compound; symmetry; functional; estimated band gap [eV]
FrNaLa₂Th₅Sb₈; P3m1; ML-r2SCAN+rVV10; 0.00
Y₃MnAl₃Si₂; P6̄2m; ML-r2SCAN; 0.00